- YBiO3 (R-3): ML-r²SCAN shifted to the HSE06 gap ordinary index n_o at 589 nm (E ⊥ c) 2.25
- BaBe2(VO4)2 (P-3m1): ML-r2SCAN electron effective mass along the c axis 10.7 m_0
- PtMg4Si2 (I4/mmm): ML-r2SCAN DOS at the Fermi level 0.288 per eV per atom
- YCo2Si3 (P-3m1): ML-r2SCAN Fermi-level spin polarization magnitude 3.9 %
- Zn6RuTe2 (P-62m): ML-r2SCAN bandwidth of hyperbolic dispersion 0.000 eV
- Ag3Al2Sn2 (P-1): ML-r2SCAN ω_p,min 5.33 eV
- Cs6Nb2Al2S9 (P-3m1): ML-r²SCAN+rVV10 conduction-band density-of-states effective mass 4.7 m_0
- chromium (110) on a lithium metasilicate (100) (lithium metasilicate structure) substrate: ML-r²SCAN+rVV10 (remark: this method failed a lab check) Young's contact angle 142 °